Estimated by a model fitted to DFT

| Formula | Method | Remark | Result |
|---|---|---|---|
| Pm-3m VIr3(110) with a Fd-3m MgCu2(100) overlayer | ML-estimated r2SCAN+rVV10 | - | work of separation (WoS) 3.9 J/m² |
| I4_1md NbP(001) with a P6_3/mmc Co(10-10) overlayer | ML-estimated r2SCAN+rVV10 | - | work of separation (WoS) 4.3 J/m² |
| R-3 MgPdF6(01-12) with a Pm-3m ZrIr3(111) overlayer | ML-estimated r2SCAN+rVV10 | this method failed a lab check: work of separation | work of separation (WoS) 3 J/m² |
| P2/c MgWO4(010) on P63/mmc BaNiO3(11-20) | ML-estimated r2SCAN+rVV10 | - | work of separation (WoS) 1.1 J/m² |
| P6_3/mmc VP(10-10) with a Fm-3m Rh(111) overlayer | ML-estimated r2SCAN+rVV10 | - | work of separation (WoS) 4 J/m² |
| P6_3/mmc Ti2GaN(0001) with a P6_3/mmc Ti2GaC(0001) overlayer | ML-estimated r2SCAN+rVV10 | - | work of separation (WoS) 5 J/m² |
| Os(0001)/Zr-terminated SrZrO3(101) stack | ML-estimated r2SCAN+rVV10 | this method failed a lab check: a work of adhesion's change between two substrates | interfacial cleavage energy 1.6 J/m² |
| Pbcn Rh2S3(100) on Ima2 Sr2In2O5(100) | ML-estimated r2SCAN+rVV10 | - | work of separation (WoS) 1.6 J/m² |